Estimates, from a fitted model

Columns: ML-estimated band gap [eV]; ML-estimated indentation hardness [HV]; ML-estimated modulus of compression [GPa]; ML-estimated Debye temperature [K]; ML-estimated room-temperature thermal conductivity [W/(cm K)]
Na₀.₆Rb₀.₄SmS₂: 3.46, 220, 45, 274, 0.021
Au₂Ag₂Bi₂S₃Cl₈: 1.85, 78, 27, 142, 0.0038
YBi₂BrSe₄: 0.95, 114, 40, 184, 0.0060
GdSeBr: 2.97, 166, 32, 176, 0.014
Cd₃Ag₀.₉₅Cs₀.₀₅PS₆: 2.55, 195, 44, 216, 0.0073
Ba₃Si₀.₂₁Bi₂.₇₉Se₈: 0.96, 120, 37, 177, 0.0049
Cs2SnBr0.98Cl5.02: 4.15, 73, 11, 129, 0.0065
EuBi2Br0.9Cl0.1O4 (P4/mmm): 2.02, 334, 70, 247, 0.018
Na₆Zn₅Ge₂S₁₂: 3.19, 260, 40, 294, 0.014
Zn₂CrOsO₆: 1.22, 1068, 190, 477, 0.042
Ba₀.₅₁Ca₀.₄₉ZrO₃: 5.15, 949, 150, 545, 0.033
Tm₃TiCuTe₁₁: 0.21, 205, 43, 183, 0.015
Dy₂Ta₂Nb₂O₁₃: 3.74, 688, 160, 436, 0.018
Ba₃Si₂PbO₉: 3.18, 510, 80, 336, 0.016
Ho1.98Ce0.02HfSe5: 0.83, 324, 76, 237, 0.011
K₂CdS₀.₁₂Se₁.₈₈O₆: 4.82, 176, 41, 286, 0.012
Zr₀.₂₆Ti₀.₇₄S₃: 1.18, 313, 46, 323, 0.029
CaInLuTe4: 1.16, 188, 31, 165, 0.0074
CaHgSO: 2.83, 194, 50, 199, 0.024
BaBr₀.₂Cl₀.₈F: 7.34, 113, 45, 243, 0.015
Rb₂PtBr₆: 1.81, 87, 14, 124, 0.0065
Ba₆Cr(CN₂)₂N₃: 1.36, 384, 52, 238, 0.014
Ba₂Ti₄O₉F₂: 3.20, 619, 110, 447, 0.021
Fe₂Co₃Br₂O₅: 1.96, 453, 58, 288, 0.046
CsTb₉(Zn₂S₉)₂: 2.57, 382, 61, 267, 0.015
In0.4Ga0.6Br3: 3.65, 78, 11, 126, 0.0080
Al₀.₄₄Y₀.₅₆N: 3.33, 1541, 150, 549, 0.052
LaF₀.₀₉Cl₂.₉₁: 6.85, 110, 39, 239, 0.012
NaNdSe₂: 2.84, 175, 39, 239, 0.024
Co₈Al₁₀Fe₁₂O₄₁: 1.94, 1136, 190, 632, 0.066
BiBr₂.₂₅Cl₀.₇₅: 2.70, 52, 16, 121, 0.0041
CsH₂(IO₃)₃: 4.11, 211, 24, 208, 0.0078